Surrogate-model predictions

crystal, symmetry, case, functional, remark, transition level below conduction band (-2/-3) [eV]
Si2N2O, Cmc21, Te on N's site next to a vacancy of O, ML-predicted HSE, shallow levels aren't counted, 0.03